Surrogate-model predictions

Compound & Space group & Case & Method & Migration barrier [eV] \\
\hline
monoclinic ZrO$_{2}$ & P2$_{1}$/c, monoclinic & Al–vacancy pair moving on the Zr sublattice, q = -5 & ML-predicted r2SCAN & 2.25 \\
CdTe & F-43m & Br migration by the interstitial mechanism, zinc-blende, charge -1 & ML-predicted r2SCAN & 0.85 \\
SiC & F-43m & W migration by the interstitial mechanism, 3C, charge 0 & estimated r2SCAN & 2.11 \\
bulk 2H-MoS$_{2}$ & P6$_{3}$/mmc, hexagonal & P$_{i}$ diffusion, q = 0 & surrogate r2SCAN & 0.83 \\
La2O3 & P-3m1 & C migration by the vacancy mechanism, hexagonal, on O's site, paired with a vacancy of O, charge +2 & ML-predicted r2SCAN & 0.98 \\
cuprite Cu$_{2}$O & Pn$\bar{3}$m, cubic & Ge$_{i}$ diffusion, q = +4 & ML-r2SCAN & 0.89 \\
ZnS & F-43m & Ta migration by the interstitial mechanism, zinc-blende, charge +2 & ML-predicted HSE06 & 1.06 \\
diamond-cubic Ge & Fd$\bar{3}$m, cubic & Ni–vacancy pair moving on the Ge sublattice, q = 0 & estimated r2SCAN & 0.98 \\